compound  symmetry  functional  predicted VBM–CBM gap [eV]
orthorhombic KNpSbO6  Imma, No. 74  ML-r2SCAN+U  2.09
Sr4CaGe2H4N6  I-4  ML-DFT-r2SCAN  2.88